Task: estimate the ML-HSE06 result for Gd3B5O12 (I-43m, cubic).
Answer: estimated bandgap energy 6.4 eV

Q: What does ML-DD-r2SCANH with spin-orbit coupling give for NaCuS (Cmcm, orthorhombic)?
A: The estimated bandgap energy is 3.0 eV.

Task: estimate the ML-HSE06 result for W2Be2GeC4 (R-3m).
Answer: estimated bandgap energy 0.0 eV

Task: estimate the ML-HSE06 result for FrMgGaF6 (Imma).
Answer: estimated bandgap energy 8.0 eV

Task: estimate the ML-HSE06 result for CaMnAlAsO5 (I-42d, tetragonal).
Answer: estimated bandgap energy 3.6 eV

Task: estimate the ML-HSE06 result for titanium diboride (TiB2) (P6_3/mmc, hexagonal).
Answer: estimated bandgap energy 0.0 eV

Q: What does ML-HSE06 give for Ca2Cd2SeS3 (P3m1, trigonal)?
A: The estimated bandgap energy is 2.4 eV.

Task: estimate the ML-GW (G0W0@r2SCAN) result for ZnMo2O5 (Cm, monoclinic).
Answer: estimated bandgap energy 1.0 eV

Task: estimate the ML-HSE06 result for Rh3Sc4S4 (P312, trigonal).
Answer: estimated bandgap energy 0.0 eV

Task: estimate the ML-HSE06 result for Ba6Ag3As (P21/c).
Answer: estimated bandgap energy 0.0 eV

Q: What does ML-evGW0 give for NaIn3As2Se2 (I-4m2, tetragonal)?
A: The estimated bandgap energy is 1.2 eV.

Q: What does ML-HSE06 give for BaHfWO6 (Pc, monoclinic)?
A: The estimated bandgap energy is 4.5 eV.